Estimates for ideal, clean interfaces

ML-r²SCAN+rVV10 predicts that FeNi3(110) covered by Dy(10-10) has a work of interfacial separation of 3.7 J m-2. ML-r²SCAN+rVV10 gives NbPd3(001) covered by TaO2(110) a work of interfacial separation of 2.5 J m-2. ML-r²SCAN+rVV10 gives Co(0001) on IrSi(011) (MnP structure) (remark: this method has passed no lab check, and failed one on pairs that react) a work of separation (WoS) of 3.5 J m-2. ML-r²SCAN+rVV10 predicts that P212121 Ag2SiO3(001) on P2/c MgWO4(010) has a work of interfacial separation of 0.5 J m-2.